Within ML-r2SCAN, MgPtGe2 [Cmcm] is found to have a phonon contribution to the Helmholtz free energy (T = 600 K) of -167 meV/atom. FrMgCo<sub>2</sub>F<sub>8</sub> [Amm2, #38] was studied in ML-r2SCAN+U, where its phonon contribution to the Helmholtz free energy (T = 600 K) equals -106 meV/atom. Within ML-r2SCAN, Ta<sub>6</sub>Ti<sub>2</sub>Nb<sub>2</sub>W<sub>5</sub> [Immm, #71] is found to have a phonon contribution to the Helmholtz free energy (T = 600 K) of -168 meV/atom. Y<sub>4</sub>N<sub>2</sub>SeO<sub>2</sub> [C2/m, #12] was studied in ML-r2SCAN, where its phonon contribution to the Helmholtz free energy (T = 600 K) equals -83 meV/atom. Within ML-r2SCAN+U, NaHgCrF6 [P-31c] is found to have a phonon contribution to the Helmholtz free energy (T = 600 K) of -105 meV/atom. Within ML-r2SCAN, In<sub>6</sub>Cu<sub>4</sub>Ag<sub>2</sub>Ge<sub>3</sub>S<sub>18</sub> [Pc, #7] is found to have a phonon contribution to the Helmholtz free energy (T = 600 K) of -150 meV/atom. Within ML-r2SCAN, TmBi<sub>2</sub>O<sub>4</sub>I [P4/mmm, #123] is found to have a phonon contribution to the Helmholtz free energy (T = 600 K) of -122 meV/atom. Within ML-r2SCAN+U, TlCrP<sub>2</sub>O<sub>7</sub> [P2<sub>1</sub>/c, #14] is found to have a phonon contribution to the Helmholtz free energy (T = 600 K) of -20 meV/atom. MgAl2Te4 [I-42m] was studied in ML-r2SCAN+rVV10, where its phonon contribution to the Helmholtz free energy (T = 600 K) equals -177 meV/atom. Within ML-r2SCAN, SrLaCuAlO5 [Cm] is found to have a phonon contribution to the Helmholtz free energy (T = 600 K) of -66 meV/atom. BaSr3Si2 [Pmc21] was studied in ML-r2SCAN, where its phonon contribution to the Helmholtz free energy (T = 600 K) equals -213 meV/atom. Within ML-r2SCAN+U, Mn2MoWO6 [Cm] is found to have a phonon contribution to the Helmholtz free energy (T = 600 K) of -54 meV/atom. Within ML-r2SCAN+U, Na2SrNi(NO2)6 [Fm-3] is found to have a phonon contribution to the Helmholtz free energy (T = 600 K) of -36 meV/atom. Within ML-r2SCAN, Mo<sub>5</sub>Al<sub>3</sub> [I4/mcm, #140] is found to have a phonon contribution to the Helmholtz free energy (T = 600 K) of -103 meV/atom. EuOF [P4/nmm] was studied in ML-r2SCAN, where its phonon contribution to the Helmholtz free energy (T = 600 K) equals -93 meV/atom. Within ML-r2SCAN, MgSc2Si2O8 [P21/c] is found to have a phonon contribution to the Helmholtz free energy (T = 600 K) of -1 meV/atom. NiV2O6 [C2/m] was studied in ML-r2SCAN, where its phonon contribution to the Helmholtz free energy (T = 600 K) equals -28 meV/atom. Sb2O3 [P-421c] was studied in ML-r2SCAN, where its phonon contribution to the Helmholtz free energy (T = 600 K) equals -92 meV/atom. Within ML-r2SCAN, Rh<sub>2</sub>FeIn [Fm-3m, #225] is found to have a phonon contribution to the Helmholtz free energy (T = 600 K) of -159 meV/atom. Within ML-r2SCAN, Sr2Ni3O5 [Cmmm] is found to have a phonon contribution to the Helmholtz free energy (T = 600 K) of -70 meV/atom. Within ML-r2SCAN, magnesium silicon nitride (MgSiN<sub>2</sub>) [Pbca, #61] is found to have a phonon contribution to the Helmholtz free energy (T = 600 K) of 28 meV/atom. Within ML-r2SCAN, Mg4B2Se6O25 [P-3] is found to have a phonon contribution to the Helmholtz free energy (T = 600 K) of -13 meV/atom. Within ML-r2SCAN, DyWS<sub>4</sub>F [P1, #1] is found to have a phonon contribution to the Helmholtz free energy (T = 600 K) of -123 meV/atom. SrCo8PF22 [P-4m2] was studied in ML-r2SCAN+U, where its phonon contribution to the Helmholtz free energy (T = 600 K) equals -84 meV/atom. Within ML-r2SCAN, BaGaOAs [Pca2<sub>1</sub>, #29] is found to have a phonon contribution to the Helmholtz free energy (T = 600 K) of -151 meV/atom. MnTi4O10 [P-4c2] was studied in ML-r2SCAN, where its phonon contribution to the Helmholtz free energy (T = 600 K) equals -21 meV/atom. Sm<sub>2</sub>Pd<sub>4</sub>O<sub>11</sub> [P6/mmm, #191] was studied in ML-r2SCAN, where its phonon contribution to the Helmholtz free energy (T = 600 K) equals -37 meV/atom. Within ML-r2SCAN, Ba2PBr [R3] is found to have a phonon contribution to the Helmholtz free energy (T = 600 K) of -232 meV/atom. Within ML-r2SCAN, lutetium(III) phosphate (LuPO<sub>4</sub>) [I4<sub>1</sub>/amd, #141] is found to have a phonon contribution to the Helmholtz free energy (T = 600 K) of -7 meV/atom. LaMg2CrN4 [P21/c] was studied in ML-r2SCAN, where its phonon contribution to the Helmholtz free energy (T = 600 K) equals -37 meV/atom. KMg<sub>8</sub>RhAu<sub>6</sub> [Cmcm, #63] was studied in ML-r2SCAN, where its phonon contribution to the Helmholtz free energy (T = 600 K) equals -186 meV/atom. Within ML-r2SCAN+U, MnFe(CO<sub>3</sub>)<sub>2</sub> [P-1, #2] is found to have a phonon contribution to the Helmholtz free energy (T = 600 K) of 9 meV/atom.